These calculated values have been blurred a little, so none is exact.

Question: For the Mg-C pair (Mg_Al–C_O) in alpha-Al2O3 (R-3c, #167), what is the E_CBM - E(0/-1) in approximate HSE06? Answer: about 4.51 eV.
Turning to the Sn-Sn pair (Sn_In–Sn_In) in CuAu-type In0.5Ga0.5As (ordered arrangement of the alloy atoms) (remark: Sn_In–Sn_In(+2) can rearrange into a lower defect), the approximate HSE06 association energy for neutral defects (isolated defects minus complex) amounts to -0.2 eV.
Question: For cubic Li(110)/cubic CaF2(111) (remark: this method failed a lab check: a barrier's change between two metals on one substrate), what is the Schottky barrier height for holes in approximate r²SCAN+rVV10 with HSE06 band edges? Answer: about 7.6 eV.
System: the Sr-Ga pair (Sr_Zr–Ga_Zr) in m-ZrO2; functional: approximate r2SCAN; minimum energy found with respect to the nearest pair for charge -3 and defect–defect distance 4.56 Å: about 0.51 eV.
The approximate r2SCAN number for the energy with respect to the main interfacial site when substituting for nitrogen in the fourth atomic layer of GaN of oxygen substituted for nitrogen at the interface of AlN grown on GaN(0001) (sheet concentration of 2.85×10¹⁴ atoms/cm²) is -0.01 eV.
We report the approximate r2SCAN ΔE_seg (bulk Ge → interface) for Bi replacing Ge or Si at the interface between Ge and the Si(110) substrate (sheet concentration of 1.59×10¹⁴ atoms/cm²) as 0.0 eV.
Question: For Al in place of Ge or Si at the interface of Si0.75Ge0.25 on Si(001) (1.69×10¹⁴ per cm²) (remark: the alloy is an ordered stand-in), what is the energy for Si-site substitution in the third atomic layer of Si with respect to the main interfacial site in approximate r2SCAN? Answer: about 0.16 eV.
The unrelaxed interfacial cleavage energy for ML SnSe supported on Ag(110), according to approximate r²SCAN+rVV10, is 0.5 J m⁻².
With exchange and correlation described by approximate HSE06 + spin-orbit coupling, the change in electron Schottky barrier height for Ga substituting for Ge in an amorphous Ti0.50(Si,Ge)0.50 contact film on Si0.5Ge0.5 (sample 3, site 13, 8 Ti and 1 Si neighbors) is about 0.0 eV.
Our approximate HSE06 + spin-orbit coupling estimate of the valence band offset (first layer relative to the second layer) for the Hg0.0625Cd0.8125Mg0.125Se/AlSb heterojunction (substrate: Hg0.125Zn0.875Te(110)) is -1.20 eV.
Entry for the W-C pair (W_Hf–C_O) in monoclinic HfO2 (P21/c, #14) (remark: C_O–W_Hf(+5) has rearranged away from the named sites; C_O–W_Hf can rearrange into a lower defect): approximate r2SCAN metastable E(+6/+5) - E_VBM = 0.33 eV.
The entry for C on O's site next to Ge on Ga's site in beta-Ga2O3 (C2/m) (remark: the host may rearrange around C_O–Ge_Ga(+7); C_O–Ge_Ga(+7) may not be converged; C_O–Ge_Ga(+5) may not be converged; the host may rearrange around C_O–Ge_Ga(+5)) records the approximate PBE0 E(+7/+5) - E_VBM as 1.3 eV.
This section concerns hydrogen in titanium at 750 K, whose free energy change per solute atom on segregation from the bulk to grain boundaries in approximate r2SCAN is -0.18 eV.
Result for Si(111) covered by Hf3Si2, with interfacial Ag (remark: this method failed its lab check), approximate r²SCAN with HSE06 band edges level, Schottky barrier height for electrons: about 0.62 eV.
With the approximate r2SCAN functional, the 3D migration barrier for interstitial Sb diffusion in tetragonal TiSrO3 (I4/mcm, #140, charge state +3) (remark: At the highest saddle the closed shell isn't the lowest electronic state) works out to 1.8 eV.
If approximate r²SCAN+rVV10 with HSE06 band edges is used for orthorhombic PbO(100) with a rhombohedral Sb2Te3(0001) overlayer, the resulting conduction band offset (film relative to the substrate) is -1.60 eV.
Note that the approximate r²SCAN with HSE06 band edges Schottky barrier height for electrons for Ga2AsP(110) covered by Sr (remark: this method failed a lab check: a barrier's change between two contacts on one III–V crystal; this method failed a lab check: a barrier's change between two nitrides or other such compounds on Si or Ge) is about 0.90 eV.
